These notes report only estimates from a machine-learned model of what the named methods would give, not calculations or measurements. Some random noise has been added.

For reference, the surrogate r2SCAN+rVV10 relaxed adhesion energy (work per area to split the interface, minimized over which surface keeps the impurity) for a film of Ag(001) on rutile-type SnO2(110) with 4.7 atoms/nm² of F at the interface (remark: this method failed a lab check: a work of adhesion's change between two substrates) is 1.7 J/m².
Surrogate r2SCAN separation energy per unit area (after relaxation, impurity kept on the side that minimizes the energy) for a film of NiAl(110) on WSi2(001) (molybdenum disilicide structure) with Zr at an areal density of 3.6 nm^-2 at the interface (remark: not checked against measurements): 2.2 J/m².
When a film of Ru(0001) on Ta2O5(100) (B-type pentoxide structure) with H impurities at 5.0e14 cm⁻² at the interface (remark: not checked against measurements) is treated with surrogate r2SCAN, the work of separation (relaxed, with the impurity staying on whichever surface gives the lower energy) is 0.31 J/m2.
Within the surrogate r2SCAN+rVV10 approximation, the relaxed separation work (lower of the values for leaving the impurity on the film or on the substrate) for the Cu(001)/V-ended 211 MAX-type V2AlC(0001) interface with F at 0.62 monolayer coverage (remark: this method has passed no lab check, and failed one on pairs that react) takes the value 0.86 J/m².
In the case of Rh(111)/VN(001) (rock salt structure) with P impurities at 1.2e15 cm⁻² between film and substrate (remark: not checked against measurements), the work of separation after relaxation from surrogate r2SCAN is about 0.6 J/m2.
